Note: every value here is a machine-learned estimate of the named method's result; none was calculated or measured. Some random noise has been added.

Q: What is the ML-estimated HSE06 pair stabilization energy (energy saved by combining two neutral defects into a neutral complex) for Au on the Sr sublattice adjacent to the C-on-Ti substitution in tetragonal SrTiO3? A: 0.4 eV.
For an interstitial Ag atom at the plane of contact between TiAl3 and Si(111) (remark: an idealized interface), ML-estimated r2SCAN gives the interfacial segregation energy (energy at the preferred interface site, taking the semiconductor interior as zero) as -2.60 eV.
With exchange and correlation described by ML-estimated r2SCAN+rVV10, the relaxed work of separation (cost per unit area of detaching the film, with the impurity on the more favourable face) for the Ir(001)/β-gallia-type Al2O3(100) boundary decorated with 4.6 atoms/nm² of F (remark: this method failed a lab check: a work of adhesion's change between two substrates) is 1.1 J/m2.
Next is Ga occupying one Si site at the SiGe(001) face beneath a layer of ScPt (remark: an idealized interface), where ML-estimated r2SCAN puts the segregation energy per atom (most stable interface position minus a position inside the semiconductor) at about -1.18 eV.
ML-estimated HSE06 neutral complex binding energy for one Hf atom in an interstitial position in the first coordination shell of Ag substituting for Zr in monoclinic ZrO2: about 7.8 eV.
Here the interfacial work of separation for delafossite-type PtCoO2(01-12) covered first with N at 1/4 monolayer coverage and then with Ir(111) (remark: this method has passed no lab check, and failed one on pairs that react) is given by ML-estimated r2SCAN+rVV10 as about 1.7 J/m2.
Method: ML-estimated HSE06; property: defect binding energy (pair and separate parts all uncharged, positive means bound); structure: a single Zr adatom taken up by the Mo vacancy in monolayer MoSe2; value: about 6.7 eV.
